All results below come from a machine-learned surrogate that estimates what the named method would give; none is a calculation or measurement. Some random noise has been added.

Evaluating the work of separation (relaxed, with the impurity staying on whichever surface gives the lower energy) for Ag(001) on Ta-terminated Ta₂AlC(0001) (211 MAX structure) with nitrogen at an areal density of 3.1 nm^-2 between them (remark: this method has passed no lab check, and failed one on pairs that react) with estimated r²SCAN+rVV10 gives 2.53 J/m².
Checked the estimated r2SCAN segregation energy (minimum dopant energy over interface sites minus its energy within the semiconductor) for the Nb₆C₅/Si(111) heterointerface hosting an extra chromium atom between lattice sites (remark: an idealized interface) and got -1.9 eV.
Estimated relaxed separation work for the Ni(111)/BaF₂(111) (fluorite structure) junction incorporating 2/3 ML of boron (remark: not checked against measurements) (estimated r2SCAN): 0.67 J/m².
The estimated r2SCAN result for the work of separation after relaxation of RuAl(110) on YB₂(101̄1) (aluminium diboride structure) with hydrogen at an areal density of 4.2 nm^-2 where the two meet (remark: not checked against measurements) is about 2.76 J/m².
In this work, the binding energy (positive if they attract) (between neutral defects) for the Ru$_{i}$-Zn$_{Ge}$ complex in zinc-blende Si$_{0.5}$Ge$_{0.5}$ (No. 216, an ordered alloy) at the estimated HSE06 level is 1.71 eV.
Checked the estimated HSE06 binding energy of the complex for neutral defects (energy cost of separating the pair) for the complex formed by chlorine in an interstitial position and indium replacing silicon in sinoite (Si₂N₂O) and got 1.47 eV.
Estimated r2SCAN predicts the dopant segregation energy (positive if the dopant prefers the semiconductor interior to every interface site) for the Ni_i defect where LaSn₃ meets Si(001) (remark: an idealized interface) to be about -1.3 eV.
For a Pd–Au defect pair (Pd_{Ge}–Au_{Si}) in zinc-blende SiGe (F-43m, no. 216, ordered alloy), estimated HSE06 gives the binding energy of the complex (neutral defects, positive = bound) as about 0.6 eV.
We report the estimated HSE06 Eb for neutral defects (> 0 is attractive) for W on Zn's site next to interstitial Ni in zinc-blende ZnSe (F-43m) as 1.7 eV.
For reference, the estimated r2SCAN work of separation (relaxed, with the impurity staying on whichever surface gives the lower energy) for the Au(111)/HfO₂(1̄11) (baddeleyite structure) interface with an amount of hydrogen equivalent to 1/4 ML (remark: not checked against measurements) is 0.3 J/m².
Here the energy of segregation (dopant at the optimal interface site minus dopant in the semiconductor) for phosphorus occupying one Si site placed at the Y₃Si₅-on-SiGe(001) interface (remark: an idealized interface) is given by estimated r2SCAN as -0.91 eV.
[estimated HSE06] The binding energy (positive if they attract) (between neutral defects) for a vacancy of Sn next to interstitial Mo in alpha-SnO (P4/nmm) is 1.8 eV.
This section concerns the zinc interstitial attached to a vacant site bordered by two Te in substitutional positions in silicon (Si) (remark: all defects neutral), whose stepwise interstitial binding energy in estimated HSE06 is 3.7 eV.
Based on estimated r²SCAN+rVV10, the film-substrate work of separation (including relaxation, with the impurity remaining on the surface where it is more stable) for the Ag(001)/Al-terminated Ti₂AlN(0001) (211 MAX structure) interface with a sheet density of 1.4e15 manganese atoms per cm² (remark: this method has passed no lab check, and failed one on pairs that react) is estimated at 2.9 J/m².
